Machine-learning estimates for real and hypothetical materials (not calculations):

| Compound | Symmetry | Functional | Δn (long-wavelength limit) |
|---|---|---|---|
| LaBi3O6 | P2/c | ML-r2SCAN shifted to the HSE06 gap+SOC | 0.088 |